These calculated values have been blurred a little, so none is exact.

The approximate DFT (r2SCAN) E$_{seg}$ (from bulk Si) for In in place of Ge or Si at the interface of Si0.5Ge0.5 on Si(110) (1.19×10¹⁴ per cm²) (remark: the alloy is an ordered stand-in) is about -0.2 eV.
Density functional theory with approximate DFT (r2SCAN) puts the segregation energy from bulk Si$_{0.25}$Ge$_{0.75}$ for the H interstitial at the interface between the Ge layer and the underlying Si$_{0.25}$Ge$_{0.75}$(001) (1.59×10¹⁴ per cm²) (remark: the alloy is an ordered stand-in) at 0.1 eV.
Approximate DFT (r2SCAN) puts the E$_{seg}$ (from bulk Si) for Al in place of Ge or Si at the interface of Si0.75Ge0.25 on Si(001) (0.84×10¹⁴ per cm²) (remark: the alloy is an ordered stand-in) at -0.2 eV.
Using approximate hybrid DFT (HSE06), we find that the segregation energy from bulk InP for Ga- or In-site Sn at the In$_{0.5}$Ga$_{0.5}$As-on-InP(001) interface (1.43×10¹⁴ per cm²) is -0.23 eV.
The approximate DFT (r2SCAN) data give the segregation energy from bulk Si$_{0.5}$Ge$_{0.5}$ for substitutional Bi on Ge or Si sites at the Si$_{0.5}$Ge$_{0.5}$/Si(110) interface (1.19×10¹⁴ per cm²) (remark: the alloy is an ordered stand-in) as 0.00 eV.
Method: approximate DFT (r2SCAN); property: E$_{seg}$ (from bulk Si); structure: Sn in place of Ge or Si at the interface of Si0.75Ge0.25 on Si(110) (1.19×10¹⁴ per cm²) (remark: the alloy is an ordered stand-in); value: 0.0 eV.
System: substitutional N on Ge or Si sites at the Si$_{0.75}$Ge$_{0.25}$/Si(001) interface (0.84×10¹⁴ per cm²) (remark: another sort of site lies lower; the alloy is an ordered stand-in; a nearly equal site gives another shift); functional: approximate DFT (r2SCAN); E$_{seg}$ (from bulk Si): -0.1 eV.
Approximate hybrid DFT (HSE06) puts the E$_{seg}$ (from bulk Si) for B in place of Ge or Si at the interface of Si0.5Ge0.5 on Si(111) (1.95×10¹⁴ per cm²) (remark: the alloy is an ordered stand-in) at -0.32 eV.
